Calculated results with some random noise added

compound & symmetry & case & method & remark & ε(+/0) − Ev [eV] \\
\hline
o-HfO₂ & Pca2₁ & aluminum incorporated on the hafnium sublattice (Al_{Hf}) & approximate HSE06 & the host may rearrange around Al_Hf(+1) & 0.62 \\